A fitted model's guesses for known or invented materials

Co12V5Ge16B2 (space group No. 140), (001) surface / ML-r2SCAN / ΔE_ads(OH) at the r²SCAN level -0.29 eV
Co4Fe3Mn (space group No. 65), (010) surface / ML-BEEF-vdW, on RPBE's structures / ΔE_ads of O* (DFT, BEEF-vdW) -0.78 eV
Al4HfSc (space group No. 216), (110) surface / ML-RPBE / RPBE adsorption energy of CO -1.75 eV
Mn5GaP3 (space group No. 63), (110) surface / ML-RPBE / H adsorption energy (RPBE) -0.30 eV
CdZn2Te3 (space group Cc), (010) surface / an ML model of the study of adsorption in HSE06 (starting from r²SCAN's structures) / energy of hydrogen adsorption with the Heyd–Scuseria–Ernzerhof (HSE06) functional 1.64 eV
AgHg2Rb5 (space group No. 129), (001) surface / ML-RPBE / RPBE adsorption energy of OH -0.84 eV
Mg2ZrZn2AgIrPt (space group Cmmm), (010) surface / ML-RPBE / RPBE adsorption energy of OH -0.82 eV
Ni4PaDy3B16 (space group No. 119), (100) surface / ML-RPBE / S adsorption energy (RPBE) -2.44 eV
Mg3Nd5Ca (space group No. 193), (21-30) surface / ML-r2SCAN / N adsorption energy (r2SCAN) -2.82 eV
ZnCdNb6B4 (space group No. 181), (21-31) surface / an ML model of the study of adsorption in HSE06+D4 (starting from r²SCAN's structures) / energy of adsorption of hydrogen from D4-corrected HSE06 -1.41 eV
GaZn6Ge2 (space group No. 189), (11-21) surface / ML-RPBE / N adsorption energy (RPBE) 0.64 eV
Ir3Cd (space group No. 221), (111) surface / an ML model of the study of adsorption in HSE06+D4 (starting from r²SCAN's structures) / energy of adsorption of oxygen from D4-corrected HSE06 0.41 eV
BiNi2Y2 (space group No. 65), (010) surface / an ML model of the study of adsorption in HSE06+D4 (starting from r²SCAN's structures) / energy of adsorption of chlorine from D4-corrected HSE06 -2.40 eV
Mg2Pt7U (space group No. 12), (100) surface / ML-RPBE / S adsorption energy (RPBE) -1.11 eV
MgFe6Ge6 (space group Immm), (121) surface / an ML model of the study of adsorption in HSE06+D4 (starting from r²SCAN+rVV10's structures) / energy of adsorption of sulfur from D4-corrected HSE06 -1.79 eV
Al2Cu5 (space group No. 66), (011) surface / ML-RPBE / H adsorption energy (RPBE) -0.12 eV
Ti8C6N (space group No. 225), (110) surface / ML-r2SCAN / ΔE_ads(OH) at the r²SCAN level -2.55 eV
MnLaBaSe3 (space group No. 63), (010) surface / ML-r2SCAN / ΔE_ads(CO) at the r²SCAN level -0.62 eV
Au6Bi5In4Zn5 (space group No. 6), (30-2) surface / ML-BEEF-vdW, on RPBE's structures / ΔE_CO* (BEEF-vdW) -0.20 eV
Ag15CuPt8 (space group No. 8), (010) surface / ML-RPBE / H adsorption energy (RPBE) -0.38 eV
AlGaFeO4 (space group P21/m), (10-1) surface / ML-RPBE / RPBE adsorption energy of CO -0.64 eV
RhCrO3 (space group R-3), (0001) surface / ML-r2SCAN / H adsorption energy (r2SCAN) -0.34 eV
PdSr4H3O3 (space group No. 107), (100) surface / an ML model of the study of adsorption in HSE06 (starting from r²SCAN's structures) / energy of adsorption of OH from the Heyd–Scuseria–Ernzerhof (HSE06) functional -0.77 eV
FePrSi (space group No. 129), (113) surface / ML-RPBE / N adsorption energy (RPBE) -1.15 eV